compound; symmetry; case; theory; solution energy relative to the elemental solute [eV]
Au; Fm-3m; dilute Ag solute; ML-DFT-r2SCAN; -0.2